Learned estimates of DFT results (not simulated directly):

compound	symmetry	case	method	remark	defect formation energy E^f for a mid-gap Fermi level [eV]
Cu2ScGaS4	P-1, #2	Mn-on-S substitution, defect formation energy minimized over growth conditions	ML-r2SCAN with HSE06 band edges	further charges may be stable	2.73